# Output of a DFT surrogate for real and hypothetical materials (not calculations)

Calculations on tetragonal CdAgBiF₆(201) surface (space group No. 127) with ML-r2SCAN yield a γ_surf of 0.4 J/m2. Calculations on tetragonal PtPd₂Ag₃Nb₃O₁₂(100) surface (space group No. 84) with ML-r2SCAN yield a γ_surf of 1.0 J/m2. With ML-r2SCAN, we obtain for orthorhombic IrV(010) surface (space group No. 65) a γ_surf of 2.9 J/m2. Calculations on the (0001) surface of Ca2HgCdS4 (space group R-3m) with ML-r2SCAN+rVV10 yield a γ_surf of 0.5 J/m2.